# Estimates from a network trained on simulations

[ML-r2SCAN+U] rhombohedral Co3TeO6(21-31) (R-3): surface energy per unit area = 1.0 J m⁻²